formula; method; remark; elastic modulus [GPa]
silver-selenium-sulfur glass (5 at.% Ag, 11 at.% Se and 84 at.% S); ML-r2SCAN+rVV10; a learned potential made the glass; 13
amorphous Cu56In44 oxide; ML-r2SCAN+rVV10; a learned potential made the glass; 92
(Hf0.56Ge0.44)O2 glass; ML-r2SCAN+rVV10; a learned potential made the glass; 106
Si29.1Sr4.3Nb2.5O54.4N9.6 glass; ML-r2SCAN+rVV10; a learned potential made the glass; 81